ML-r2SCAN meta-GGA predicts that BaCa3(CO3)4 (R32) has a bulk modulus K of 77 GPa.